* MgAl2Se4 [I-4]: ML-DFT-r2SCAN longitudinal piezoelectric d constant maximised over direction 3.8 pC/N